According to ML-r²SCAN, orthorhombic Mg3O7Ti2 in Cmc21 has a band gap pressure coefficient of 5 meV/GPa.

According to ML-r²SCAN, tetragonal GeNb2O12Se2 in P-4m2 has a band gap pressure coefficient of 8 meV/GPa.

At the ML-r2SCAN+rVV10 level, Y3Cd3Ga2S12 in P21 shows a band gap pressure coefficient of -21 meV/GPa.

According to ML-r2SCAN+U, monoclinic AuCoLiO5S in Cm has a band gap pressure coefficient of -2 meV/GPa.